{"compound": "SrPbSiO5", "space_group": "P-1", "method": "ML-r2SCAN+U", "remark": "without LO-TO splitting", "highest zone-center phonon frequency [cm⁻¹]": 918}
{"compound": "Ba2ZnCoO4", "space_group": "Pmma", "method": "ML-r2SCAN+U", "remark": "without LO-TO splitting", "highest zone-center phonon frequency [cm⁻¹]": 633}
{"compound": "CaPt2Si", "space_group": "P63/mmc", "method": "ML-r²SCAN", "remark": "without LO-TO splitting", "highest zone-center phonon frequency [cm⁻¹]": 359}
{"compound": "Cu6TaNbTe8", "space_group": "P-4m2", "method": "ML-r2SCAN+rVV10", "remark": "without LO-TO splitting", "highest zone-center phonon frequency [cm⁻¹]": 267}
{"compound": "Gd2(N3H2O6)3·6H2O", "space_group": "R32", "method": "ML-r2SCAN+rVV10", "remark": "without LO-TO splitting", "highest zone-center phonon frequency [cm⁻¹]": 3688}
{"compound": "Sr2WO5", "space_group": "C2", "method": "ML-r²SCAN", "remark": "without LO-TO splitting", "highest zone-center phonon frequency [cm⁻¹]": 872}
{"compound": "In2SnO4", "space_group": "Fd-3m", "method": "ML-r²SCAN", "remark": "without LO-TO splitting", "highest zone-center phonon frequency [cm⁻¹]": 592}
{"compound": "Li2SnF6 (lithium hexafluorostannate)", "space_group": "P42/mnm", "method": "ML-r2SCAN0", "remark": "without LO-TO splitting", "highest zone-center phonon frequency [cm⁻¹]": 646}
{"compound": "Mg2PN3", "space_group": "Cmc21", "method": "ML-r²SCAN", "remark": "without LO-TO splitting", "highest zone-center phonon frequency [cm⁻¹]": 1030}
{"compound": "Na2Li2MnSnI8", "space_group": "I-4", "method": "ML-r2SCAN+U+rVV10", "remark": "without LO-TO splitting", "highest zone-center phonon frequency [cm⁻¹]": 267}
{"compound": "SrCeCuSe2S", "space_group": "Cmcm", "method": "ML-r2SCAN+rVV10", "remark": "without LO-TO splitting", "highest zone-center phonon frequency [cm⁻¹]": 272}
{"compound": "Bi3SbSe6", "space_group": "P21/m", "method": "ML-r²SCAN", "remark": "without LO-TO splitting", "highest zone-center phonon frequency [cm⁻¹]": 199}
{"compound": "KHg2InS4", "space_group": "I222", "method": "ML-r2SCAN+rVV10", "remark": "without LO-TO splitting", "highest zone-center phonon frequency [cm⁻¹]": 354}
{"compound": "Ag2Ba2PaS5", "space_group": "C2/m", "method": "ML-r²SCAN", "remark": "without LO-TO splitting", "highest zone-center phonon frequency [cm⁻¹]": 307}
{"compound": "Cu2ZnSiS4 (copper zinc silicon sulfide)", "space_group": "I-42m", "method": "ML-r²SCAN", "remark": "without LO-TO splitting", "highest zone-center phonon frequency [cm⁻¹]": 507}
{"compound": "Ni3(OH)2F4", "space_group": "P21/c", "method": "ML-r²SCAN", "remark": "without LO-TO splitting", "highest zone-center phonon frequency [cm⁻¹]": 3444}
{"compound": "Mg2SnS4", "space_group": "Fd-3m", "method": "ML-r²SCAN", "remark": "without LO-TO splitting", "highest zone-center phonon frequency [cm⁻¹]": 379}
{"compound": "Rb2Ca5Al5Ag3Te15", "space_group": "Cm", "method": "ML-r2SCAN+rVV10", "remark": "without LO-TO splitting", "highest zone-center phonon frequency [cm⁻¹]": 372}
{"compound": "Gd4O4Se3", "space_group": "Amm2", "method": "ML-r2SCAN+U", "remark": "without LO-TO splitting", "highest zone-center phonon frequency [cm⁻¹]": 507}
{"compound": "Mn3Si", "space_group": "Pm-3m", "method": "ML-r²SCAN", "remark": "without LO-TO splitting", "highest zone-center phonon frequency [cm⁻¹]": 332}
{"compound": "Sr3CaS4", "space_group": "Cmmm", "method": "ML-r2SCAN+rVV10", "remark": "without LO-TO splitting", "highest zone-center phonon frequency [cm⁻¹]": 269}
{"compound": "NiRhTeO6", "space_group": "P42nm", "method": "ML-r²SCAN", "remark": "without LO-TO splitting", "highest zone-center phonon frequency [cm⁻¹]": 753}
{"compound": "AgBSeS", "space_group": "Cc", "method": "ML-r2SCANh", "remark": "without LO-TO splitting", "highest zone-center phonon frequency [cm⁻¹]": 685}
{"compound": "MgBiGaTe4", "space_group": "I-4", "method": "ML-r2SCAN+rVV10", "remark": "without LO-TO splitting", "highest zone-center phonon frequency [cm⁻¹]": 251}